Crystal & Functional & Remark & Effective work function [eV] \\
\hline
largely disordered W3Os on amorphous ZrO2 & ML-DFT (r2SCAN) & a learned potential made the glass; this method failed a lab check & 4.13 \\
ZrO2 with a Sb overlayer & ML-DFT (r2SCAN) & a learned potential made the glass; this method failed a lab check & 4.52 \\
ZrO2 with a Sb3V overlayer & ML-DFT (r2SCAN) & a learned potential made the glass; this method failed a lab check & 4.51 \\
Al2O3 with a crystalline HfTa overlayer, with 7 O/nm² at the interface & ML-DFT (r2SCAN) & a learned potential made the glass; this method failed a lab check & 3.51 \\
SiO2 with a crystalline Ag3Ti overlayer & ML-DFT (r2SCAN) & a learned potential made the glass; this method failed a lab check & 4.01 \\
HfO2 with a crystalline Hf3Al overlayer & ML-DFT (r2SCAN) & a learned potential made the glass; this method failed a lab check & 3.56 \\
Hf3Ga on amorphous HfSiO4 & ML-DFT (r2SCAN) & a learned potential made the glass; this method failed a lab check & 3.93 \\
HfO2 with a crystalline Nb3ZrN4 overlayer, with 7 O/nm² at the interface & ML-DFT (r2SCAN) & a learned potential made the glass; this method failed a lab check & 4.84 \\
HfO2 with a crystalline Zr3MoC4 overlayer & ML-DFT (r2SCAN) & a learned potential made the glass; this method failed a lab check & 4.15 \\
Al2O3 with a crystalline Ti3Tl overlayer & ML-DFT (r2SCAN) & a learned potential made the glass; this method failed a lab check & 3.78 \\
ZrO2 with a Lu3Ga overlayer & ML-DFT (r2SCAN) & a learned potential made the glass; this method failed a lab check & 3.58 \\
Al2O3 with a TcSr overlayer & ML-DFT (r2SCAN) & a learned potential made the glass; this method failed a lab check & 3.27 \\